Output of a DFT surrogate for materials that may not exist.

orthorhombic Zr3Ti27Sn13B5C18 (space group Pmmm) was studied in ML-r2SCAN, where its B0 equals 146 GPa.

Mn2LaTaO6 (space group P1) was studied in ML-r2SCAN+U, where its B0 equals 146 GPa.